Machine-learning estimates, not calculations

According to ML-r2SCAN+rVV10, trigonal InSiTe3(0001) on top of trigonal SrMg2N2(0001) has an ideal work of separation (W_sep) of 0.62 J m⁻².
According to ML-r2SCAN+rVV10, Tl(0001) on NaCl(001) (rock salt structure) (remark: this method failed a lab check: a work of adhesion's change between two substrates) has a separation work of 0.3 J m⁻².
At the ML-r2SCAN+rVV10 level, hexagonal Y5Ge3(0001) on top of cubic PbF2(111) (remark: this method failed a lab check: work of separation) shows an ideal work of separation (W_sep) of 2.17 J m⁻².
At the ML-r2SCAN+rVV10 level, tetragonal Ti2N(110) on top of rhombohedral RbSmS2(0001) (remark: this method failed a lab check: work of separation) shows an ideal work of separation (W_sep) of 1.35 J m⁻².
According to ML-r2SCAN+rVV10, cubic NiSi2(110) on top of cubic Cs(110) has an ideal work of separation (W_sep) of 0.93 J m⁻².
At the ML-r2SCAN+rVV10 level, cubic Pd(111) on top of cubic ThNiSn(110) (remark: this method failed a lab check: work of separation) shows an ideal work of separation (W_sep) of 3.78 J m⁻².
At the ML-r2SCAN+rVV10 level, tetragonal Ni3P(100) on top of tetragonal CaHCl(001) (remark: this method failed a lab check: work of separation) shows an ideal work of separation (W_sep) of 0.49 J m⁻².
At the ML-r2SCAN+rVV10 level, cubic Au(100) on top of monoclinic CuAl(11-2) shows an ideal work of separation (W_sep) of 2.81 J m⁻².